A fitted model's guesses for possibly hypothetical materials (not simulated directly)

When O3 Pd1 Zn1 (11-20) (R3c, no. 161) (from the bulk band edges) is calculated with ML-HSE06, the ionization energy is 8.03 eV.
When Si0.875Sn0.125/Zn0.3125Mg0.6875S0.875Te0.125 on Si0.5Ge0.5(001) is calculated with ML-HSE06 with spin–orbit coupling (remark: this method failed a lab check), the valence-band offset (Si0.875Sn0.125 minus Zn0.3125Mg0.6875S0.875Te0.125) is 1.53 eV.
When N2 Sc4 Zr1 (P2_1/m, no. 11) is calculated with ML-r2SCAN, the plasma energy is 2.16 eV.
When Y3Au on amorphous ZrO2 with 7 O/nm² between them is calculated with ML-r2SCAN (remark: a learned potential made the glass; this method failed a lab check), the metal gate effective work function is 3.51 eV.
We ran ML-r2SCAN+rVV10 on Os(0001) on AlN(10−10) (wurtzite structure) (remark: this method failed a lab check) and found that its work of separation W_sep is 2.70 J m-2.
When La7Ni8HfO16(O2)8 (P1) is calculated with ML-r2SCAN+U, the bulk modulus B_0 is 117 GPa.
We ran ML-HSE06 on Si on Sb's site in Y3Au3Sb4 (I-43d) (remark: further charges may be stable) and found that its (+/0) CTL above the VBM is 0.21 eV.
We ran ML-r2SCAN on Cu1 Pd1 (Pnma, no. 62) and found that its plasma energy is 5.19 eV.